Predictions of a model fitted to DFT for real and hypothetical materials.

ML-r²SCAN predicts that ZrB$_{2}$ on CdSe(0001) has an energy per unit interface area of 0.67 J/m².
ML-r2SCAN+rVV10 gives Ni$_{7}$Si$_{3}$ (C2/m, monoclinic) an unscreened plasma frequency of 3.74 eV.
ML-r2SCAN with HSE06's shift gives amorphous As32Ga11Se57 (remark: a learned potential made the glass; this method failed a lab check) an estimated optical band gap E$_{g}$ from the Tauc plot of 1.49 eV.
ML-r²SCAN gives a (100)-oriented surface of TaVIr (Cmcm, orthorhombic) a surface energy γ of 2.86 J/m².
ML-r²SCAN predicts that W$_{2}$IrC$_{3}$ (P6$_{3}$/mmc, hexagonal) has a formation energy per atom of -0.06 eV per atom.
ML-r²SCAN gives a (101)-oriented surface of OMgIn (I4/mmm, tetragonal) a work function Φ of 3.68 eV.
ML-r2SCAN+rVV10 gives a (11$\bar{2}$0)-oriented surface of Zn$_{3}$In$_{12}$Cu$_{4}$AgRh$_{20}$ (P3m1, trigonal) a work function Φ of 4.72 eV.
ML-r2SCAN+rVV10 gives LiAgSiS$_{3}$ (C222$_{1}$, orthorhombic) a m$_{h}$* of 1.51 m₀.
ML-r²SCAN predicts that Sr8Y3ScS12 (P-3m1) has an estimated band gap E$_{g}$ of 0.00 eV.
ML-r2SCAN with HSE06's shift gives amorphous Al$_{0.99}$Y$_{0.01}$O$_{1.5}$ (remark: a learned potential made the glass; this method failed a lab check) an estimated optical band gap E$_{g}$ from the Tauc plot of 5.57 eV.
ML-r2SCAN+rVV10 gives SrSnO2 (P21/m) a m$_{h}$* of 0.91 m₀.
ML-r2SCAN+rVV10 gives a cubic KCl(100)/cubic Mg$_{2}$Sn(111) stack (remark: this method failed a lab check) an ideal work of separation of 0.41 J/m².